Machine-learning estimates (not simulated directly)

Calculations on two-layer IrB₂ with ML-r²SCAN+rVV10 (remark: this method failed a lab check) yield an interfacial work of separation of 0.437 J/m².
With ML-r²SCAN+rVV10, we obtain for two-layer Ta₂Te₆I (remark: this method failed a lab check) an interfacial work of separation of 0.319 J/m².
Calculations on two-layer ZrSeTe with ML-r²SCAN+rVV10 (remark: this method failed a lab check) yield an interfacial work of separation of 0.300 J/m².
With ML-r²SCAN+rVV10, we obtain for bilayer WSe2 (remark: this method failed a lab check) an interfacial work of separation of 0.350 J/m².
Calculations on two-layer OsI₂ with ML-r²SCAN+rVV10 (remark: this method failed a lab check) yield an interfacial work of separation of 0.272 J/m².
With ML-r²SCAN+rVV10, we obtain for two-layer GeAs₂ (remark: this method failed a lab check) an interfacial work of separation of 0.319 J/m².
Calculations on two-layer Sr(OH)₂ with ML-r²SCAN+rVV10 (remark: this method failed a lab check) yield an interfacial work of separation of 0.477 J/m².
With ML-r²SCAN+rVV10, we obtain for two-layer FeS₂ (remark: this method failed a lab check) an interfacial work of separation of 0.495 J/m².
With ML-r²SCAN+rVV10, we obtain for two-layer TaRuTe₄ (remark: this method failed a lab check) an interfacial work of separation of 0.365 J/m².
With ML-r²SCAN+rVV10, we obtain for bilayer PtF4 (remark: this method failed a lab check) an interfacial work of separation of 0.307 J/m².
Calculations on bilayer MnF4 with ML-r²SCAN+rVV10 (remark: this method failed a lab check) yield an interfacial work of separation of 0.275 J/m².
With ML-r²SCAN+rVV10, we obtain for two-layer MnLu₂S₄ (remark: this method failed a lab check) an interfacial work of separation of 0.335 J/m².